Approximate values from a learned model (not first-principles results):

Compound  Space group  Theory  Spin-wave bandwidth [meV]
K4Tl3MnO8  C2/m, No. 12  ML-DFT-r2SCAN  4.4
Sc2Cr2Ge2C  C2/m, No. 12  ML-DFT-r2SCAN  493